Formula; Space group; System; Theory; Defect formation energy [eV]
NiPtCuZn; F4̄3m, No. 216; neutral missing Cu atom, Cu-rich limit; ML-r²SCAN; 1.1
CaNd₂CuO₅; P4/mbm, No. 127; neutral missing O atom, O-rich limit; ML-r²SCAN; 3.4
La₅ScN₆; Cmc2₁, No. 36; neutral missing Sc atom, Sc-rich limit; ML-r²SCAN; 7.3
AuSc₃O₆; P1̄, No. 2; neutral missing O atom, O-rich limit; ML-r²SCAN+U; 2.5